# Learned estimates of DFT results for real and hypothetical materials (not simulated directly)

When BaHo2Lu2Zn3O10 in P-4 is calculated with ML-r²SCAN, the static permittivity is 18.7.

We ran ML-r²SCAN and HSE06 on Ti2GeTc3O12 in No. 109 and found that its static permittivity is 33.0.

When Ru2RbS4Cl in C2/m is calculated with ML-r²SCAN and r²SCAN+rVV10, the static permittivity is 12.9.

We ran ML-r²SCAN on MgAgAs-type ErPtSb and found that its static permittivity is 19.3.